However they are worded, all statements below give machine-learned estimates of the named method's results, not calculations or measurements. Some random noise has been added.

Entry for the vacancy-centred Be2Zn2V cluster in silicon (remark: all defects neutral): ML-HSE06 total cluster binding energy = about 6.62 eV.
The ML-HSE06 data give the binding energy (neutral pair relative to its separate neutral parts, positive if bound) for a single Cu interstitial directly beside Cu at a site normally held by Si in silicon as 2.2 eV.
Question: For the Ni interstitial attached to the dopant-decorated vacancy P4V in Ge (Fd-3m), what is the interstitial detachment energy (cost of moving the added interstitial far from the cluster, all species neutral) in ML-HSE06? Answer: 3.36 eV.
Q: What is the ML-HSE06 pair binding energy for Pt at an interstitial site next to substitutional Sb on the Ge site in Ge (remark: all defects neutral)? A: 0.6 eV.
This section concerns a cluster of two Sn and two Zn substituted next to a vacancy in germanium, whose total binding energy (fully separated minus clustered, neutral charge states throughout) in ML-HSE06 is 3.3 eV.
Next is the defect in Ge made by adding Ti at an interstitial site to a cluster of three S substituted next to a vacancy, where ML-HSE06 puts the neutral-interstitial binding energy at about 2.15 eV.
Evaluating the interstitial binding energy (relative to the existing neutral cluster and a distant neutral interstitial, positive if bound) for the defect in Si (Fd-3m) made by adding a single Al interstitial to a cluster of two Ga substituted next to a vacancy with ML-HSE06 gives 3.9 eV.
Checked the ML-HSE06 overall binding energy for the As3MgV cluster in silicon (remark: all defects neutral) and got about 7.6 eV.
Note that the ML-HSE06 neutral-state binding energy for a single Zn atom replacing Si and Mg on a host lattice site in adjacent positions in the silicon lattice is 1.1 eV.
